Rough figures, taken from calculations and perturbed at random

Task: estimate the approximate HSE result for the N$_{\mathrm{i}}$–Ta$_{\mathrm{Hf}}$ pair in monoclinic HfO$_{2}$ (No. 14) (remark: Ta_Hf–N_i can rearrange into a lower defect; N_i can rearrange into a lower defect).
Answer: binding energy E$_{b}$ (energy cost of separating the pair) for (Ta$_{\mathrm{Hf}}$-N$_{\mathrm{i}}$)[0] from Ta$_{\mathrm{Hf}}$[1+] + N$_{\mathrm{i}}$[1-] 0.74 eV

Q: What does approximate HSE give for La interstitial migration in 3C-SiC (No. 216) (3+ charge state)?
A: The barrier to long-range migration in three dimensions is 3 eV.

Q: What does approximate HSE give for Al on B's site next to C on N's site in h-BN (P63/mmc)?
A: The binding energy E$_{b}$ (energy cost of separating the pair) for (Al$_{\mathrm{B}}$-C$_{\mathrm{N}}$)[1-] from Al$_{\mathrm{B}}$[0] + C$_{\mathrm{N}}$[1-] is -0.79 eV.

Q: What does approximate HSE give for the Mg$_{\mathrm{In}}$–Hf$_{\mathrm{In}}$ pair in cubic In$_{2}$O$_{3}$?
A: The (1+/0) thermodynamic transition level above the valence band edge is 0.39 eV.

Q: What does approximate HSE give for the F$_{\mathrm{O}}$–B$_{\mathrm{Mg}}$ pair in B1 MgO (remark: B_Mg–F_O can rearrange into a lower defect)?
A: The (0/1-) thermodynamic transition level above the valence band edge is 5.92 eV.

Q: What does approximate r²SCAN give for Ru migration by the interstitial mechanism in GaAs (F-43m) (zinc-blende, charge +2) (remark: At the highest saddle the closed shell isn't the lowest electronic state; If the spin changes on the way, to 2 unpaired electrons, the barrier in r2SCAN in the smaller cell could be as low as 1.29 eV; If the spin changes on the way, to 4 unpaired electrons, the barrier in r2SCAN in the smaller cell could be as low as 1.36 eV)?
A: The barrier to long-range migration in three dimensions is 1.36 eV.

Task: estimate the approximate HSE result for the C$_{\mathrm{Si}}$–C$_{\mathrm{Si}}$ pair in beta-Si$_{3}$N$_{4}$ (No. 176).
Answer: (0/2-) thermodynamic transition level above the valence band edge 3.5 eV

Task: estimate the approximate HSE result for Be interstitial migration in zinc-blende ZnTe (No. 216) (2+ charge state).
Answer: barrier to long-range migration in three dimensions 0.97 eV

Task: estimate the approximate HSE result for the Ga$_{\mathrm{i}}$–Sc$_{\mathrm{Ga}}$ pair in wurtzite GaN (No. 186) (remark: Sc_Ga–Ga_i(+3) has rearranged away from the named sites).
Answer: binding energy E$_{b}$ (energy cost of separating the pair) for (Sc$_{\mathrm{Ga}}$-Ga$_{\mathrm{i}}$)[3+] from Sc$_{\mathrm{Ga}}$[0] + Ga$_{\mathrm{i}}$[3+] 1.5 eV

Q: What does approximate HSE give for the Zn$_{\mathrm{Si}}$–Zn$_{\mathrm{Si}}$ pair in diamond cubic Si?
A: The binding energy E$_{b}$ (energy cost of separating the pair) for (Zn$_{\mathrm{Si}}$-Zn$_{\mathrm{Si}}$)[1+] from Zn$_{\mathrm{Si}}$[0] + Zn$_{\mathrm{Si}}$[1+] is 1.48 eV.

Q: What does approximate HSE give for As interstitial migration in diamond-cubic C (No. 227) (1- charge state) (remark: The program warned of excitonic_instability at the lowest form or on the highest hop, so an electronic state may not be the lowest; At the highest saddle the closed shell isn't the lowest electronic state; If the spin changes on the way, to 2 unpaired electrons, the barrier in r2SCAN could be as low as 7.31 eV; If the spin changes on the way, to 2 unpaired electrons, the barrier in HSE06 could be as low as 7.57 eV)?
A: The barrier to long-range migration in three dimensions is 7.89 eV.

Q: What does approximate HSE give for the Al$_{\mathrm{Zn}}$–Al$_{\mathrm{Zn}}$ pair in sphalerite (ZnS)?
A: The binding energy E$_{b}$ (energy cost of separating the pair) for (Al$_{\mathrm{Zn}}$-Al$_{\mathrm{Zn}}$)[2+] from Al$_{\mathrm{Zn}}$[1+] + Al$_{\mathrm{Zn}}$[1+] is -0.82 eV.

Task: estimate the approximate HSE result for Al on Si's site next to Si on Hf's site in HfSiO4 (I41/amd) (remark: Al_Si–Si_Hf can rearrange into a lower defect).
Answer: (2-/3-) thermodynamic transition level above the valence band edge 5.63 eV

Task: estimate the approximate HSE result for the Zn$_{\mathrm{Al}}$–Cl$_{\mathrm{O}}$ pair in sapphire (Al$_{2}$O$_{3}$).
Answer: binding energy E$_{b}$ (energy cost of separating the pair) for (Cl$_{\mathrm{O}}$-Zn$_{\mathrm{Al}}$)[2+] from Cl$_{\mathrm{O}}$[1+] + Zn$_{\mathrm{Al}}$[1+] 0.79 eV

Task: estimate the approximate HSE result for the H$_{\mathrm{i}}$–Y$_{\mathrm{Hf}}$ pair in Hf1 O4 Zr1 (No. 7) (chemically ordered alloy).
Answer: binding energy E$_{b}$ (energy cost of separating the pair) for neutral defects 5.03 eV

Q: What does approximate HSE give for the Cl$_{\mathrm{O}}$–C$_{\mathrm{O}}$ pair in monoclinic ZrO$_{2}$ (No. 14) (remark: a level of C_O–Cl_O may be missing)?
A: The (4+/3+) thermodynamic transition level above the valence band edge is 2.75 eV.